# Properties predicted by machine learning (not simulated directly)

## tetragonal Cu₃PdSc₄ (space group P4/mmm, No. 123)
ML-r²SCAN results
ρ0λ product: 10.0 ×10⁻¹⁶ Ω m²

## tetragonal AgIn₂Ta (space group P4/mmm, No. 123)
ML-r²SCAN results
ρ0λ product: 19.6 ×10⁻¹⁶ Ω m²

## orthorhombic Pt₃SiTi₂ (space group Immm, No. 71)
ML-r²SCAN results
ρ0λ product: 19.8 ×10⁻¹⁶ Ω m²

## monoclinic Sb₃Te₅Y₈ (space group Pm, No. 6)
ML-r²SCAN+rVV10 results
ρ0λ product: 25.8 ×10⁻¹⁶ Ω m²

## tetragonal Cd₈CuRh₅Y₃Zr₃ (space group I4mm, No. 107)
ML-r²SCAN results
ρ0λ product: 20.6 ×10⁻¹⁶ Ω m²

## orthorhombic ordered Sr₁.₅Ca₁.₅Er₇Fe₄ (space group Cmmm, No. 65)
ML-r²SCAN results
ρ0λ product: 43.9 ×10⁻¹⁶ Ω m²

## cubic MgRhSm₄ (space group F-43m, No. 216)
ML-r²SCAN results
ρ0λ product: 44.4 ×10⁻¹⁶ Ω m²

## tetragonal AuPtZr₄ (space group P4/mcc, No. 124)
ML-r²SCAN results
ρ0λ product: 18.3 ×10⁻¹⁶ Ω m²

## hexagonal IrP₃Si₂Y₃ (space group P-62m, No. 189)
ML-r²SCAN results
ρ0λ product: 26.2 ×10⁻¹⁶ Ω m²

## cubic Cu₂NdNi (space group Fm-3m, No. 225)
ML-r²SCAN results
ρ0λ product: 12.8 ×10⁻¹⁶ Ω m²

## Ca4Ag2In (space group P63/mmc)
ML-r²SCAN results
ρ0λ product: 27.6 ×10⁻¹⁶ Ω m²

## orthorhombic La₇Ru₂Sn₂ (space group Imm2, No. 44)
ML-r²SCAN results
ρ0λ product: 42.5 ×10⁻¹⁶ Ω m²